Task: estimate the ML-HSE06 with spin–orbit coupling result for Sn/SiGe (Ge content 93.75%) grown on Si(110) (remark: this method failed a lab check).
Answer: hole barrier from the first layer into the second 0.25 eV

Task: estimate the ML-r2SCAN result for monoclinic Ca$_2$ScRu$_3$C$_4$ (C2/m).
Answer: formation energy -0.20 eV per atom

Task: estimate the ML-r2SCAN+rVV10 result for the (010) surface of BiVO4 (Pbcn).
Answer: ionization potential 7.75 eV

Task: estimate the ML-r2SCAN+rVV10 result for K6Si7Te2H4Se3 (Cc).
Answer: formation energy -0.56 eV per atom

Task: estimate the ML-r2SCAN+rVV10 result for triclinic bismuth chloride (P1).
Answer: bulk modulus 13.8 GPa

Q: What does ML-r2SCAN give for the (021) surface of NbV2O5 (C2)?
A: The surface energy is 1.35 J/m².

Q: What does ML-r2SCAN and r2SCAN+rVV10 give for triclinic Fr$_2$Hg$_3$Ge$_2$S$_8$ (P$\bar{1}$)?
A: The electronic permittivity is 4.94.

Task: estimate the ML-r2SCAN+rVV10 result for the interface between CuPd(110) and PtSi(011) (MnP type) (remark: this method failed a lab check).
Answer: work of separation 3.18 J/m²

Task: estimate the ML-r2SCAN+rVV10 result for TlCl(110) deposited on PbSe(110) (remark: this method failed a lab check).
Answer: work of separation 0.48 J/m²

Q: What does ML-r2SCAN+U give for rhombohedral MnPoO$_3$ (R$\bar{3}$)?
A: The bulk modulus is 71 GPa.

Q: What does ML-r2SCAN+rVV10 give for WMo3Se8 (P-6m2)?
A: The hole mass is 1.06 m_e.

Q: What does ML-r2SCAN give for a monoclinic AlZrF$_7$(11$\bar{2}$) slab (P2$_1$/c)?
A: The ionization potential is 9.90 eV.

Task: estimate the ML-HSE06 result for Cl on O's site in TiGeO4 (I41md) (remark: further charges may be stable).
Answer: transition level above valence band (+1/0) 3.01 eV

Task: estimate the ML-HSE06 with spin–orbit coupling result for InGaP (In content 93.75%)/SiGe (Ge content 90.625%) grown on InP(001) (remark: this method failed a lab check).
Answer: electron barrier from the first layer into the second -0.16 eV

Task: estimate the ML-r2SCAN result for an orthorhombic Pt$_2$NiB(010) slab (Cmcm).
Answer: work function 5.26 eV

Q: What does ML-r2SCAN with HSE06's shift give for non-crystalline Te$_{0.47}$S$_{0.37}$Ge$_{0.16}$ (remark: a learned potential made the glass; this method failed a lab check)?
A: The predicted Tauc gap is 0.86 eV.